Surrogate-model predictions

[estimated r2SCAN+rVV10] film of I4₁/a CaZnF₄(112) on P6₃mc CdS(112̄0): work per unit area to separate the interface into two free surfaces = 0.7 J m-2